compound & space group & theory & result \\
\hline
C$_{30}$H$_{26}$MnN$_{4}$O$_{4}$P$_{2}$ & P$\bar{1}$ & ML-r2SCAN+rVV10 & magnetization 0.085 T \\
DyU$_{5}$ & Pmn2$_{1}$ & ML-r2SCAN & K/μ 1.40 \\
C$_{22}$H$_{20}$Br$_{2}$La$_{4}$As$_{6}$S$_{2}$ & P$\bar{1}$ & ML-r2SCAN+rVV10 shifted to the HSE06 gap & Δn (long-wavelength limit) 0.226 \\
BaNiPtO$_{6}$ & P312 & ML-r2SCAN & single-crystal elastic constant C12 105 GPa \\